Values estimated by a neural network for possibly hypothetical materials (not first-principles results)

ML-DFT (r2SCAN) run on NbB–β-Ga2O3(010) interface finished: interface energy = 1.81 J/m²